# Learned estimates of DFT results for known or invented materials

compound & symmetry & functional & remark & result \\
\hline
Ca2CdAs2 & I4/mmm & ML-r2SCANh & - & E_f -1.06 eV atom⁻¹ \\
ScPtSb(110) on a GaAs(100) substrate & - & ML-r2SCAN+rVV10 with HSE06 band edges & - & hole barrier from ScPtSb into GaAs 0.67 eV \\
AcLaCo3Si5 & P4/mmm & ML-r2SCAN & - & plasma energy ħω_p 3.43 eV \\
BaCu2P4 (013) surface & Fddd & ML-r2SCAN & - & specific surface energy 0.62 J/m2 \\
ordered GeS0.8Se0.2 & C2/c & ML-HSE06 with spin-orbit coupling where it matters, over all directions & - & electron band mass 0.32 m₀ \\
SrMnWO6 & P312 & ML-r2SCAN+U & - & rigidity modulus 50 GPa \\
film of MnAs(10-10) on K2O(111) & - & ML-r2SCAN+rVV10 with HSE06 band edges & this method failed a lab check & E_c − E_F at the interface 2.48 eV \\
amorphous Sb40Ge21S17Te22 & - & ML-r2SCAN with HSE06's shift & a learned potential made the glass; this method failed a lab check & estimated Tauc band gap 0.41 eV \\